These calculated values have been blurred a little, so none is exact

compound  symmetry  case  theory  diffusion barrier (in all three dimensions) [eV]
TiO2  P42/mnm  Cl hopping via vacancies, rutile, on O's site, paired with a vacancy of O, charge +3  approximate r2SCAN  1.92
Ge  -  interstitial Si atom [0], diamond-cubic  approximate r2SCAN  0.29